Surrogate-model predictions

According to ML-predicted r2SCAN meta-GGA, Co migration by the interstitial mechanism in HfO2 (P21/c) (monoclinic, charge +1) has a migration barrier of 2.95 eV.

At the surrogate HSE06 hybrid DFT level, the (Be_i + P_Al) complex in corundum (aluminum(III) oxide) shows a binding energy Eb (neutral defects, > 0 is attractive) of 3.21 eV.

At the estimated HSE06 hybrid DFT level, C on N's site next to interstitial F in wurtzite GaN (P63mc) shows a binding energy Eb (Fermi energy at the valence band edge, > 0 is attractive) of 3.24 eV.

At the surrogate HSE06 hybrid DFT level, the (Lu_Si + Ga_Si) complex in 4H-carborundum shows a binding energy Eb (Ga_Si^-1 + Lu_Si^0 ⇌ (Ga_Si–Lu_Si)^-1, > 0 is attractive) of 0.19 eV.

At the ML-predicted HSE06 hybrid DFT level, Ga on Si's site next to interstitial C in α-quartz SiO2 (P3221) (remark: shallow levels aren't counted) shows a (-1/-3) thermodynamic transition level below the conduction band edge of 1.25 eV.

According to estimated HSE06 hybrid DFT, the (Fe_i + Al_Hf) complex in monoclinic ordered Hf0.5Zr0.5O2 (Pc) (compositionally ordered alloy) has a binding energy Eb (Al_Hf^-1 + Fe_i^-2 ⇌ (Al_Hf–Fe_i)^-3, > 0 is attractive) of 0.21 eV.

At the surrogate HSE06 hybrid DFT level, the (Ga_i + Sr_Ga) complex in beta-gallium sesquioxide (C2/m) shows a binding energy Eb (neutral defects, > 0 is attractive) of 4.05 eV.